Properties predicted by machine learning for possibly hypothetical materials (not first-principles results)

With ML-r²SCAN, we obtain for tetragonal RuRhSc4 (#97) a 66 component of the elastic stiffness tensor in Voigt notation of 25.4 GPa. With ML-r²SCAN, we obtain for monoclinic Ru4Fe6Cr2Zn9Nb3 (#11) a 66 component of the elastic stiffness tensor in Voigt notation of 77.2 GPa. With ML-r²SCAN, we obtain for orthorhombic GaCu4 (#63) a 66 component of the elastic stiffness tensor in Voigt notation of 71.3 GPa. Calculations on tetragonal Zn3Ag4ScLa2 (#115) with ML-r²SCAN yield a 66 component of the elastic stiffness tensor in Voigt notation of 19.8 GPa.